Learned estimates of DFT results for known or invented materials (not simulated directly):

hexagonal Ca₄LuN₂Te [P-6m2]
functional: ML-DFT (r2SCAN)
bulk modulus B: 44.3 GPa

tetragonal HfRuPtGa [I-4m2]
functional: ML-DFT (PBEsol)
bulk modulus B: 219 GPa

monoclinic Sc₃CrO₆ [C2/c]
functional: ML-DFT (r2SCAN)
bulk modulus B: 189 GPa

Zn4PbAs2 [R-3m]
functional: ML-DFT (r2SCAN)
bulk modulus B: 58 GPa

orthorhombic Ti₄Al₅Zn₆Cu₅Ni₂₀ [Cccm]
functional: ML-DFT (r2SCAN)
bulk modulus B: 179 GPa

rhombohedral LaRh₂Sc₅Zn₄ [R-3m]
functional: ML-DFT (r2SCAN)
bulk modulus B: 82 GPa

Li2AgIn2AlTe6 [I-42d]
functional: ML-DFT (r2SCAN)
bulk modulus B: 31.9 GPa

triclinic MgAlRe₂Si [P-1]
functional: ML-DFT (r2SCAN)
bulk modulus B: 173 GPa

tetragonal Ru₄Pd [I4/m]
functional: ML-DFT (r2SCAN)
bulk modulus B: 298 GPa

rhombohedral Sr₂Ca₃Ge₅P₁₀ [R-3m]
functional: ML-r2SCAN+rVV10
bulk modulus B: 61 GPa

NpSe3 [P21/m]
functional: ML-DFT (r2SCAN)
bulk modulus B: 22.8 GPa

monoclinic ClF·HF [P2₁]
functional: ML-DFT (r2SCAN)
bulk modulus B: 10.4 GPa